Machine-learning estimates for known or invented materials (not simulated directly):

crystal; space group; case; theory; remark; result
amorphous Cu39H56N5 at 1.725 g/cm³; -; -; ML-r2SCAN+rVV10; a learned potential made the glass; formation energy E_f 0.1 eV per atom
AlN(101̄0)–Sr₅Ge₃ interface; -; -; ML-r2SCAN with HSE06 band edges; this method failed a lab check; Φ_Bn 2.6 eV
Sr₆O₅Se; C2/m; -; ML-r2SCAN and r2SCAN+rVV10; -; static dielectric constant κ 15
monolayer MoSe2 on Pd(111); -; -; ML-r2SCAN+rVV10; -; ideal work of separation (unrelaxed) 1.3 J m⁻²
a-SiO₂/a-HfO₂ heterostructure with a ternary oxide interlayer of 50 cation% Mg and 50 cation% Sr at a cation sheet density of 10.9×10¹⁴ cm⁻²; -; -; ML-r²SCAN; "a learned potential made the glass; this method failed a lab check; the HfO2 is largely crystalline"; threshold voltage shift -0.82 V
a-Si-Al-P-O (cation ratio Si:Al:P = 71:20:9); -; -; ML-r²SCAN; a learned potential made the glass; total dielectric constant (electronic + ionic) 4.2
amorphous arsenic-sulfur (33 at.% As and 67 at.% S); -; -; an ML model of a learned potential; -; density 2.8 g/cm^3
padmaite (BiPdSe); -; (100)-oriented surface; an ML model of the study of adsorption in HSE06+D4 (starting from r2SCAN+rVV10's structures); -; ΔE_ads(CO) at the HSE06-D4 level -0.6 eV